Estimated by a model fitted to DFT

- ThSe2(101) (Pnma)/KDyS2(10-14) (R-3m) stack: ML-predicted r2SCAN+rVV10 work of separation 0.4 J/m²
- Fm-3m Ag(111) on I41/amd CaCrO4(110): ML-predicted r2SCAN+rVV10 (remark: this method failed a lab check: work of separation) work of separation 0.6 J/m²
- Sb(0001) on MoSi-terminated Mo3Si(001): ML-predicted r2SCAN+rVV10 (remark: this method has passed no lab check, and failed one on pairs that react) work of separation 1.52 J/m²
- LaRu2(100) (Fd-3m)/Yb(100) (Fm-3m) stack: ML-predicted r2SCAN+rVV10 work of separation 2.4 J/m²
- In(101) (I4/mmm)/LaZn5(11-21) (P6/mmm) stack: ML-predicted r2SCAN+rVV10 work of separation 1.68 J/m²
- HfB2(11-20) (P6/mmm)/ZnGa2S4(100) (I-4) stack: ML-predicted r2SCAN+rVV10 (remark: this method failed a lab check: work of separation) work of separation 1.54 J/m²
- InPO4(011) (Cmcm)/GaN(11-20) (P6_3mc) stack: ML-predicted r2SCAN+rVV10 work of separation 1.11 J/m²
- MoSi2(101) (I4/mmm)/CsAu(110) (Pm-3m) stack: ML-predicted r2SCAN+rVV10 (remark: this method failed a lab check: work of separation) work of separation 1.28 J/m²
- MoTe2(001) (P2_1/m)/Y2C(10-14) (R-3m) stack: ML-predicted r2SCAN+rVV10 work of separation 1.41 J/m²
- LaSn3(111) (Pm-3m)/CdBr2(0001) (P6_3mc) [4H polytype] stack: ML-predicted r2SCAN+rVV10 (remark: this method failed a lab check: work of separation) work of separation 0.39 J/m²
- Si(100) (Fd-3m)/MgH2(100) (P4_2/mnm) stack: ML-predicted r2SCAN+rVV10 work of separation 1.13 J/m²
- TaN(100) (Fm-3m)/K2PtS2(001) (Immm) stack: ML-predicted r2SCAN+rVV10 (remark: this method failed a lab check: work of separation) work of separation 0.53 J/m²
- HoAs(100) (Fm-3m)/Pa(101) (I4/mmm) stack: ML-predicted r2SCAN+rVV10 work of separation 2.19 J/m²
- TiSi(110) (Pnma)/ZrSi2(010) (Cmcm) stack: ML-predicted r2SCAN+rVV10 work of separation 2.94 J/m²
- CoPt(001) (P4/mmm)/Ni3P(110) (I-4) stack: ML-predicted r2SCAN+rVV10 work of separation 3.53 J/m²
- Mo2N(001) (I4_1/amd)/KAs(001) (P2_12_12_1) stack: ML-predicted r2SCAN+rVV10 (remark: this method failed a lab check: work of separation) work of separation 0.53 J/m²
- Cmce KO(110) on I41/amd YVO4(100): ML-predicted r2SCAN+rVV10 work of separation 0.96 J/m²
- Zr5Te6(10-11) (P-3m1)/Pt(100) (Fm-3m) stack: ML-predicted r2SCAN+rVV10 work of separation 2.99 J/m²
- ZrOS(110) (P2_13)/Cu3NbSe4(110) (P-43m) stack: ML-predicted r2SCAN+rVV10 work of separation 0.9 J/m²
- LaGa2(0001) (P6/mmm)/HfRu(100) (Pm-3m) stack: ML-predicted r2SCAN+rVV10 work of separation 3.86 J/m²
- Mo2C(101) (Pbcn)/CsS(011) (Immm) stack: ML-predicted r2SCAN+rVV10 (remark: this method failed a lab check: work of separation) work of separation 0.91 J/m²
- Ni(001) on Li3PO4(110) (lithiophosphate structure): ML-predicted r2SCAN+rVV10 (remark: this method failed a lab check: a work of adhesion's change between two substrates) work of separation 0.72 J/m²
- Cd(0001) on baddeleyite-type ZrO2(001): ML-predicted r2SCAN+rVV10 (remark: this method failed a lab check: a work of adhesion's change between two substrates) work of separation 0.51 J/m²
- Al(001) on TiO2-terminated BaTiO3(001): ML-predicted r2SCAN+rVV10 (remark: this method failed a lab check: a work of adhesion's change between two substrates) work of separation 1.43 J/m²
- NbPd3(001) (I4/mmm)/Os(10-10) (P6_3/mmc) stack: ML-predicted r2SCAN+rVV10 work of separation 5.92 J/m²
- MoO2(001) (P4_2/mnm)/InBr(010) (Cmcm) stack: ML-predicted r2SCAN+rVV10 (remark: this method failed a lab check: work of separation) work of separation 0.66 J/m²
- Fm-3m Pd(110) on P42/mnm MoO2(101): ML-predicted r2SCAN+rVV10 work of separation 2.46 J/m²
- Ag(111) on Sr-terminated SrZrO3(010): ML-predicted r2SCAN+rVV10 (remark: this method failed a lab check: a work of adhesion's change between two substrates) work of separation 0.75 J/m²
- Co2Al9(101) (P2_1/c)/PbS(110) (Fm-3m) stack: ML-predicted r2SCAN+rVV10 (remark: this method failed a lab check: work of separation) work of separation 1.29 J/m²
- SiSe2(010) (Ibam)/ZnFe2O4(100) (Fd-3m) stack: ML-predicted r2SCAN+rVV10 work of separation 0.76 J/m²
- Fm-3m Co2FeSi(110) on F-43m CuCl(110): ML-predicted r2SCAN+rVV10 (remark: this method failed a lab check: work of separation) work of separation 1.58 J/m²
- ScSb(100) (Fm-3m)/MgSb2O6(001) (P4_2/mnm) stack: ML-predicted r2SCAN+rVV10 (remark: this method failed a lab check: work of separation) work of separation 2.5 J/m²